* Ti3Pt on top of SiGe(110): ML-r2SCAN with HSE06 band edges (remark: this method failed a lab check) Schottky barrier to the valence band 0.47 eV
* ThGe [Fm-3m]: ML-r2SCAN dip position in the reflection spectrum 560 nm
* AlPdAu4As [P4/mmm, tetragonal]: ML-r2SCAN second-order elastic constant C44 34.0 GPa
* Th2LiK3Te6 [C2/m, monoclinic]: ML-r2SCAN+SOC r2SCAN E_g w/ SOC 1.91 eV